Machine-learning estimates for known or invented materials (not calculations):

formula	space group	theory	estimated least direct gap slope with log volume [eV]
ordered Mg0.5Hg0.5O	P3m1	ML-r2SCAN	-1.21